Estimates, from a fitted model

ML-estimated band gap energy [electron volts]:
EuLu6Zn3Se13 2.1
CuGa0.9Al0.1Te2 1.4
Na2ZrPbSe4 1.3
In3Ag3Sb2Se9 1.3
TaTl0.7Na0.3Ge3O9 4.2
Cs2BaSiSe4 3.2
Cd0.32Al0.8P0.68Te0.2 1.7
CsTi0.8W1.2O6 3.2
Ba2Mn2ZnSe2O2 1.9
CrSI 1.2
CsHgSiTe3 1.5
LiCaSc0.97Ho0.03F6 9.8
KAg3Te1.98Se0.02 0.9
Cu0.5Ni0.5AlSiSe4 1.6
Ba3.48La0.33Sn0.67Sb1.52Se8 1.6
CsAs2I3O13 (Ima2, orthorhombic) 3.9